- TaMoN (001)/BaGeO₃ (001) interface: ML-r2SCAN+rVV10 with HSE06 band edges (remark: this method failed a lab check) electron barrier 0.17 eV
- I41/amd Mo2N(101) on I-42m Ag2ZnSnS4(110): ML-r2SCAN+rVV10 with HSE06 band edges (remark: this method failed a lab check) electron barrier 0.36 eV
- Fm-3m Pb(110) on Fm-3m SrSe(100): ML-r2SCAN+rVV10 with HSE06 band edges (remark: this method failed a lab check) electron barrier 1.11 eV
- PdCu₃ (110)/Li₃P (0001) interface: ML-r2SCAN+rVV10 with HSE06 band edges (remark: this method failed a lab check) electron barrier 0.13 eV
- NiSi₂ (111)/Ge₂Sb₂Te₅ (0001) interface: ML-r2SCAN+rVV10 with HSE06 band edges (remark: this method failed a lab check) electron barrier -0.02 eV
- P63/mmc Be(0001) on R-3m SrCN2(01-12): ML-r2SCAN+rVV10 with HSE06 band edges (remark: this method failed a lab check) electron barrier 2.06 eV
- Tl (101̄0)/Mg₄Ta₂O₉ (0001) interface: ML-r2SCAN+rVV10 with HSE06 band edges (remark: this method failed a lab check) electron barrier 2.41 eV
- Au (111)/Bi₂Se₃ (0001) interface: ML-r2SCAN+rVV10 with HSE06 band edges (remark: this method failed a lab check) electron barrier -0.81 eV